Crystal; Symmetry; Case; Method; Formation enthalpy [eV]
OsBi2YO7; #160; neutral O vacancy, O-rich growth conditions; ML-r²SCAN; 2.85
Zr8ScMn3Mg2; #12; neutral Zr vacancy, Zr-rich growth conditions; ML-r²SCAN; 1.98
Nb2PdO6; #162; neutral O vacancy, O-rich growth conditions; ML-r²SCAN; 4.04
PbFCl-type NdSeF; -; neutral Se vacancy, Se-rich growth conditions; ML-r²SCAN; 3.68
NbK6As3O; #198; neutral As vacancy, As-rich growth conditions; ML-r2SCAN+rVV10; 3.62
B3S3N2; P-1; neutral N vacancy, N-rich; ML-r²SCAN; 6.47
GaNa4Se3; #12; neutral Se vacancy, Se-rich growth conditions; ML-r2SCAN+rVV10; 3.11
Mg4OSe3; Pmn21; neutral Mg vacancy, Mg-rich; ML-r2SCAN+rVV10; 5.85
Zr2Ta3C; #213; neutral C vacancy, C-rich growth conditions; ML-r²SCAN; 2.67
NbY2N3; #194; neutral N vacancy, N-rich growth conditions; ML-r²SCAN; 3.89
Be2YN; #55; neutral N vacancy, N-rich growth conditions; ML-r²SCAN; 4.33
Y7Zn2Cu7Ge15Rh9; #119; neutral Cu vacancy, Cu-rich growth conditions; ML-r²SCAN; 0.51
Li2SiN2; #137; neutral N vacancy, N-rich growth conditions; ML-r²SCAN; 5.26
SrAg2GeSe4; #121; neutral Ag vacancy, Ag-rich growth conditions; ML-r2SCAN+rVV10; -0.21
Zr2IrCa; #63; neutral Ca vacancy, Ca-rich growth conditions; ML-r²SCAN; 2.06
Hf3NaP4; #194; neutral P vacancy, P-rich growth conditions; ML-r²SCAN; 3.18
Nb2ScSe; #129; neutral Nb vacancy, Nb-rich growth conditions; ML-r²SCAN; 1.56
AgVO4; #82; neutral O vacancy, O-rich growth conditions; ML-r²SCAN; 0.71
W2ZrN4; #58; neutral N vacancy, N-rich growth conditions; ML-r²SCAN; 3.10
Dion–Jacobson Nb2PrRbO7; #74; neutral O vacancy, O-rich growth conditions; ML-r²SCAN; 4.97
ordered Mg0.5Zn0.5F2; #88; neutral Mg vacancy, Mg-rich growth conditions; ML-r²SCAN; 12.88
Zn9Pt2La; #141; neutral Zn vacancy, Zn-rich growth conditions; ML-r²SCAN; 0.95
Ag8GeTe6; #31; neutral Te vacancy, Te-rich growth conditions; ML-r2SCAN+rVV10; 1.14
In2PtLa; #63; neutral In vacancy, In-rich growth conditions; ML-r²SCAN; 1.57